{"compound": "cubic CaSe(100) deposited on cubic PbTe(111)", "method": "ML-r2SCAN+rVV10", "remark": "this method failed a lab check", "work of separation [J/m²]": 0.40}